Cd₆HfO₈ (cadmium hafnium oxide) (Fm3̄m, No. 225)
functional: ML-DFT (r2SCAN)
bulk modulus B: 135 GPa